{"formula": "CaPd2In2", "sg": "P21/m", "case": "(10-1) surface", "xc": "ML-r2SCAN", "adsorption energy of CO by r2SCAN [eV]": -1.05}